Estimates, from a fitted model

# ML-estimated volume per atom [Å³]; ML-estimated melting temperature [K]; ML-estimated bulk modulus [gigapascals]
Sr$_{2}$Zn$_{5}$SiN$_{6}$ 12.90 1700 128
CoTcAuI$_{6}$Cl$_{4}$ 33.1 470 12.8
AsAu$_{3}$Li$_{2}$ 16.82 960 75
Ag10Te15O2 26.1 750 40.9
BaSbAsS$_{4}$ 26.8 940 23.5
LuZnPb 23.0 1300 67
Sc2V2H2Se4O17 12.87 910 43.8
BaMn$_{2}$H$_{2}$O$_{9}$ (space group P$\bar{1}$, no. 2) 13.01 710 32.0